Surrogate-model predictions

According to ML-predicted r2SCAN+rVV10, cubic CuI (110) with a cubic YH₂ (110) overlayer (remark: this method failed a lab check: work of separation) has an ideal work of separation of 1.13 J/m^2. According to ML-predicted r2SCAN+rVV10, F-43m InSb(110) on P42/mnm SnO2(100) has an ideal work of separation of 0.82 J/m^2. At the ML-predicted r2SCAN+rVV10 level, I-43d Y2C3(110) on Fm-3m Co2FeAl(110) shows an ideal work of separation of 2.77 J/m^2. According to ML-predicted r2SCAN+rVV10, the C-terminated antiperovskite-type Ti₃AlC (001)/Na (110) interface (remark: this method has passed no lab check, and failed one on pairs that react) has an ideal work of separation of 0.94 J/m^2. According to ML-predicted r2SCAN+rVV10, the Ti-terminated Mn5Si3-type Ti₅Si₃ (0001)/CuZn (110) interface (remark: this method has passed no lab check, and failed one on pairs that react) has an ideal work of separation of 3.34 J/m^2. At the ML-predicted r2SCAN+rVV10 level, cubic TaN (100) with a cubic Cr (111) overlayer shows an ideal work of separation of 3.33 J/m^2. At the ML-predicted r2SCAN+rVV10 level, Fd-3m Si(110) on Cmc21 HfGeTe4(010) shows an ideal work of separation of 0.8 J/m^2. According to ML-predicted r2SCAN+rVV10, Pmn21 Ag3PS4(100) on Fm-3m CaSe(100) has an ideal work of separation of 0.57 J/m^2. At the ML-predicted r2SCAN+rVV10 level, cubic Pt (110) with a tetragonal Mo₃B₂ (100) overlayer shows an ideal work of separation of 5.55 J/m^2. At the ML-predicted r2SCAN+rVV10 level, orthorhombic ScGe (010) with a tetragonal CuAl₂ (211) overlayer shows an ideal work of separation of 2.17 J/m^2. At the ML-predicted r2SCAN+rVV10 level, orthorhombic BaCu₂S₂ (100) with a cubic Al (100) overlayer (remark: this method failed a lab check: work of separation) shows an ideal work of separation of 1.74 J/m^2. According to ML-predicted r2SCAN+rVV10, Sc(0001) on Zr-ended CaZrO3(010) (orthorhombic perovskite structure) (remark: this method failed a lab check: a work of adhesion's change between two substrates) has an ideal work of separation of 2.01 J/m^2.